Surrogate-model predictions

P6/mmm ScB2(10-11) on P63/mmc Nd(0001) / ML-predicted r2SCAN+rVV10 / work of separation: 2.47 J/m²
film of LaCu2 (0001) on protactinium (110) / ML-predicted r2SCAN+rVV10 / work of separation: 3.26 J/m²
film of pentatitanium trisilicide (10-10) on TaNi2 (001) / ML-predicted r2SCAN+rVV10 / work of separation: 4.62 J/m²
film of zirconium nitride (100) on titanium aluminide (101) / ML-predicted r2SCAN+rVV10 / work of separation: 2.19 J/m²
film of nickel monoboride (010) on sodium hydride (100) / ML-predicted r2SCAN+rVV10 (remark: this method failed a lab check: work of separation) / work of separation: 0.87 J/m²
film of Hf3Al3C5 (0001) on CaTi2O4 (001) / ML-predicted r2SCAN+rVV10 / work of separation: 2.33 J/m²
Pm-3m ThTe(110) on P42/mnm Bi2MgO6(110) / ML-predicted r2SCAN+rVV10 (remark: this method failed a lab check: work of separation) / work of separation: 7.13 J/m²
film of ScPt (111) on iridium oxide (101) / ML-predicted r2SCAN+rVV10 / work of separation: 4.51 J/m²
film of SrTl (111) on potassium hexachlorostannate (100) / ML-predicted r2SCAN+rVV10 (remark: this method failed a lab check: work of separation) / work of separation: 1.34 J/m²
iron (110) coating on palladium silicide (11−21) (Fe2P type) / ML-predicted r2SCAN+rVV10 (remark: this method has passed no lab check, and failed one on pairs that react) / work of separation: 3.89 J/m²
Pm-3n W(111) on R-3m RbSmS2(0001) / ML-predicted r2SCAN+rVV10 (remark: this method failed a lab check: work of separation) / work of separation: 0.49 J/m²
film of silver hexafluorotantalate (001) on magnesium cyanamide (01-12) / ML-predicted r2SCAN+rVV10 / work of separation: 0.66 J/m²
film of cubic cadmium selenide (110) on barium zirconate (110) / ML-predicted r2SCAN+rVV10 / work of separation: 1.05 J/m²
film of cubic cadmium sulfide (110) on potassium lanthanum sulfide (10-14) / ML-predicted r2SCAN+rVV10 / work of separation: 0.67 J/m²
film of potassium hexafluorosilicate (111) on aluminum nitride (11-20) / ML-predicted r2SCAN+rVV10 / work of separation: 0.45 J/m²
Ni(111) on LaScO3(100) (orthorhombic perovskite structure) / ML-predicted r2SCAN+rVV10 (remark: this method failed a lab check: a work of adhesion's change between two substrates) / work of separation: 1.57 J/m²
Ta(110) on PdCoO2(01−12) (delafossite structure) / ML-predicted r2SCAN+rVV10 (remark: this method has passed no lab check, and failed one on pairs that react) / work of separation: 3.93 J/m²
film of silver (100) on zinc indium telluride (100) / ML-predicted r2SCAN+rVV10 (remark: this method failed a lab check: work of separation) / work of separation: 0.77 J/m²
film of gold (110) on iron platinum (101) / ML-predicted r2SCAN+rVV10 / work of separation: 2.57 J/m²
film of Co2FeAl (100) on scandium trialuminide (110) / ML-predicted r2SCAN+rVV10 / work of separation: 4.14 J/m²
Cmcm HfGe2(010) on I4/mmm VNi3(112) / ML-predicted r2SCAN+rVV10 / work of separation: 3.81 J/m²
film of Cu6Sn5 (100) on rubidium hexachlorostannate (110) / ML-predicted r2SCAN+rVV10 (remark: this method failed a lab check: work of separation) / work of separation: 0.43 J/m²
Fm-3m Cs2TeBr6(100) on I-4 Cu2ZnSnS4(001) / ML-predicted r2SCAN+rVV10 / work of separation: 0.34 J/m²
film of Hf5Te4 (110) on TaRu (111) / ML-predicted r2SCAN+rVV10 / work of separation: 2.52 J/m²